Machine-learning estimates, not calculations

BaTiF6(11-20) (R-3m) with a MoP2(010) (Cmc21) overlayer was studied in surrogate r2SCAN+rVV10 (remark: this method failed a lab check: work of separation), where its work of separation equals 0.21 J m-2.
F-43m HfPdSn(100) on R-3m NaScO2(10-14) was studied in surrogate r2SCAN+rVV10, where its work of separation equals 0.76 J m-2.